At the ML-r²SCAN level, Sc4Zn4Ag4Te3Se9 (R3m) shows a hole effective mass mh* of 0.48 m₀.

At the ML-r²SCAN level, Cs2La6Al7In4Bi16 (Fm-3m) shows an enthalpy of formation of -0.52 eV/atom.

At the ML-r²SCAN level, Ge3Rh2Ga2 (R-3m) shows a predicted E_gap of 0.00 eV.

According to ML-r²SCAN, ZrSi39C40 (Cm) has an enthalpy of formation of -0.25 eV/atom.

At the ML-r²SCAN level, SrLi2TaN2F4 (C2/c) shows an εs of 9.7.

According to ML-r2SCAN+rVV10, a (001) slab of RbCuTe (P4/nmm) has an ionisation energy of 1.53 eV.

At the ML-r2SCAN with HSE06's shift level, a-Hf₀.₈₁La₀.₁Al₀.₀₉O₁.₉₀₅ (remark: a learned potential made the glass; this method failed a lab check) shows a predicted Tauc bandgap Eg of 5.56 eV.

According to an ML model of a dielectric-dependent hybrid+SOC, β-Al1.25Ga0.75O3/β-Al0.75In0.5Ga0.75O3 on β-Al0.5Ga1.5O3(001) (remark: this method failed a lab check) has a conduction-band edge of β-Al0.75In0.5Ga0.75O3 above that of β-Al1.25Ga0.75O3 of -1.14 eV.

According to ML-r2SCAN+rVV10, the Ag(001)/La2SiO5(−101) interface (remark: this method failed a lab check) has a work of separation W_sep of 0.73 J/m2.

According to ML-r²SCAN, a dilute As solute in Sr (I4/mmm) has a dissolution energy from the elemental solute of -2.13 eV.

According to ML-r2SCAN+rVV10, a film of cubic TmMg(100) on zircon-type ZrSiO4(100) (remark: this method failed a lab check) has a work of separation W_sep of 1.75 J/m2.

According to ML-r2SCAN with HSE06 band edges, the ScB2/Si(001) contact (remark: this method failed a lab check) has a Schottky barrier to the conduction band of 0.29 eV.

According to ML-r2SCAN+rVV10 with HSE06 band edges, the Ni(111)/LiCl(110) interface has a Schottky barrier to the conduction band of 3.70 eV.

According to ML-r2SCAN+rVV10, the (101) surface of Sr2PdPtS6 (P21) has a surface energy σ of 0.69 J/m2.

According to ML-r²SCAN, Pt in Al at 900 K has a Gibbs energy of GB segregation of -0.55 eV.

At the ML-r²SCAN level, a neutral Ag vacancy in Li3Ag4Cu6In7S20 (I-4) (Ag-rich) shows an E_form of 1.43 eV.